Predictions of a model fitted to DFT for possibly hypothetical materials (not calculations):

1. SmBiO2Te [Cmcm]: ML-r²SCAN+rVV10 ΔHf -2.19 eV/atom
2. Ba2Pd(SbO4)2 [Pmmm]: ML-DFT-r2SCAN ΔHf -1.89 eV/atom
3. Sr12MgAl3Ga6Au2 [P-3m1]: ML-DFT-r2SCAN ΔHf -0.41 eV/atom
4. Sc6Mg5Ag [Cmmm]: ML-DFT-r2SCAN ΔHf -0.07 eV/atom